ML-DFT-r2SCAN predicts that Nb5In3 (I4/mcm, No. 140) has a single-crystal elastic constant C11 of 243 GPa.
ML-r²SCAN+rVV10 predicts that the Au (111)/Al-ended Ti2AlN (0001) (211 MAX type) interface (remark: this method failed a lab check) has a contact angle (CA) of 1 degrees.
ML-DFT-r2SCAN predicts that Nb4SiC2 (P63/mmc, No. 194) has a Fermi-level density of states of 0.44 per eV per atom.
ML-DFT-HSE06 gives ordered Na0.5Li0.5NbO3 (P-1, No. 2) an estimated direct band gap of 5.3 eV.
ML-DFT-r2SCAN gives ordered Zr1.5Ti1.5Al4Ga (P-3m1, No. 164) an unscreened plasma energy of the conduction electrons of 2.8 eV.
ML-DFT-r2SCAN predicts that Ba4ScAg2O12 (R-3m, No. 166) has a lattice vibrational free energy at 298 K of 12 meV per atom.
ML-HSE06 + spin-orbit coupling gives the In0.25Al0.0625Ga0.6875Sb/InAs heterojunction, strained to Zn0.875Cd0.125Te (001) an estimated band gap of the second layer of 0.25 eV.
ML-DFT-r2SCAN predicts that Zr13Sc4Ta3N17 (P-3m1, No. 164) has a single-crystal elastic constant C33 of 425 GPa.